Predictions of a model fitted to DFT (not calculations):

[ML-r2SCAN with HSE06 band edges] La15Sc2Be5Al3S35 (P-1), La on Be's site (remark: further charges may be stable): (+/0) defect level above the top of the valence band = 2.61 eV
[ML-DFT-r2SCAN] amorphous La75Co14Zr11 (remark: a learned potential made the glass; the modulus is about 15% above a fully relaxed glass's): Young modulus = 29.4 GPa
[ML-r2SCAN+U and HSE06] orthorhombic Ba2MgTa4Te2O17 (Cmc21): static relative permittivity = 38.3
[ML-r2SCAN+rVV10] glassy IGZO (Zn:Ga:In = 50:46:4) (remark: a learned potential made the glass): gravimetric density = 5.39 g/cm³